crystal & space group & method & high-frequency dielectric constant \\
\hline
Li$_{5}$BrO$_{6}$ & C2/m & ML-HSE06 & 3.2 \\